Machine-learning estimates, not calculations

formula, functional, remark, result
NdSb(100)/Y3Ge5(001) junction, estimated r2SCAN+rVV10, -, ideal work of separation (W_sep) 1.03 J m⁻²
Hf5Ge3(0001)/TlCl(110) junction, estimated r2SCAN+rVV10, this method failed a lab check: work of separation, ideal work of separation (W_sep) 1.4 J m⁻²
P21/c MoO2(100) on Pnnm PtGe2(010), estimated r2SCAN+rVV10, -, ideal work of separation (W_sep) 1.16 J m⁻²
YPt2(110)/Ta(110) junction, estimated r2SCAN+rVV10, -, ideal work of separation (W_sep) 4.17 J m⁻²
RuAl(110) on YTaO4(−111) (M′-fergusonite structure), estimated r2SCAN+rVV10, this method failed a lab check: a work of adhesion's change between two substrates, separation work 1.19 J m⁻²
YH2(111)/Ti2N(210) junction, estimated r2SCAN+rVV10, -, ideal work of separation (W_sep) 1.83 J m⁻²
Cmcm LaRh(010) on Pm-3m TmTl(100), estimated r2SCAN+rVV10, -, ideal work of separation (W_sep) 2.01 J m⁻²
Cu2ZnSnS4(100)/ZrSe3(001) junction, estimated r2SCAN+rVV10, -, ideal work of separation (W_sep) 0.19 J m⁻²
Pm-3m SrHg(110) on P6/mmm YB2(11-20), estimated r2SCAN+rVV10, -, ideal work of separation (W_sep) 2.14 J m⁻²
Pm-3n Mo3Ge(100) on I-42d SiO2(100), estimated r2SCAN+rVV10, this method failed a lab check: work of separation, ideal work of separation (W_sep) 2.25 J m⁻²
Nb3Pt(110)/NaI(110) junction, estimated r2SCAN+rVV10, this method failed a lab check: work of separation, ideal work of separation (W_sep) 0.93 J m⁻²
R-3m RbHoSe2(10-14) on P-421m BaTe3(100), estimated r2SCAN+rVV10, -, ideal work of separation (W_sep) 0.4 J m⁻²
I4/mmm TaNi2(001) on Pnma LaBO3(101), estimated r2SCAN+rVV10, this method failed a lab check: work of separation, ideal work of separation (W_sep) 1.1 J m⁻²
TiO(20-1)/V8N(100) junction, estimated r2SCAN+rVV10, -, ideal work of separation (W_sep) 3.62 J m⁻²
RuO2(100)/TaN(10-11) (P-62m) junction, estimated r2SCAN+rVV10, -, ideal work of separation (W_sep) 3.78 J m⁻²
CdTe(111)B/BaCl2(001) junction, estimated r2SCAN+rVV10, -, ideal work of separation (W_sep) 0.49 J m⁻²
LaSeF(0001)/CaMg2Sb2(10-11) junction, estimated r2SCAN+rVV10, -, ideal work of separation (W_sep) 0.86 J m⁻²
Ag(110)/LaSn3(100) junction, estimated r2SCAN+rVV10, -, ideal work of separation (W_sep) 1.61 J m⁻²
Nb2B3(010)/HfN(100) junction, estimated r2SCAN+rVV10, -, ideal work of separation (W_sep) 5.18 J m⁻²
Im-3m W(100) on C2/m As2Te3(001), estimated r2SCAN+rVV10, this method failed a lab check: work of separation, ideal work of separation (W_sep) 3.69 J m⁻²
ErAuSn(110)/ZnSnAs2(110) junction, estimated r2SCAN+rVV10, -, ideal work of separation (W_sep) 1.65 J m⁻²
Fm-3m Al(111) on Pm-3m ZrRu(100), estimated r2SCAN+rVV10, -, ideal work of separation (W_sep) 4.93 J m⁻²
Ge2Sb2Te5(0001)/Sb2Te3(0001) junction, estimated r2SCAN+rVV10, -, ideal work of separation (W_sep) 0.33 J m⁻²
P63/mmc Dy(10-11) on P4/nmm BaHCl(001), estimated r2SCAN+rVV10, this method failed a lab check: work of separation, ideal work of separation (W_sep) 0.51 J m⁻²
Ti(0001)/BaS(100) junction, estimated r2SCAN+rVV10, this method failed a lab check: work of separation, ideal work of separation (W_sep) 1.33 J m⁻²
Cu3NbS4(100)/TlCl(100) junction, estimated r2SCAN+rVV10, -, ideal work of separation (W_sep) 0.58 J m⁻²
YbIn(110)/VH2(111) junction, estimated r2SCAN+rVV10, -, ideal work of separation (W_sep) 1.88 J m⁻²
Ir3Si(110)/cubic ZnS(110) junction, estimated r2SCAN+rVV10, this method failed a lab check: work of separation, ideal work of separation (W_sep) 1.95 J m⁻²
Sr(001) on ReO3(110) (rhenium trioxide type), estimated r2SCAN+rVV10, "this method has passed no lab check, and failed one on pairs that react", separation work 2.24 J m⁻²
ScSb(100)/Fe4N(100) junction, estimated r2SCAN+rVV10, -, ideal work of separation (W_sep) 2.64 J m⁻²
CsAgO(110)/tetragonal ZrO2(101) junction, estimated r2SCAN+rVV10, -, ideal work of separation (W_sep) 0.48 J m⁻²
FeSn(0001)/Be(0001) junction, estimated r2SCAN+rVV10, -, ideal work of separation (W_sep) 3.51 J m⁻²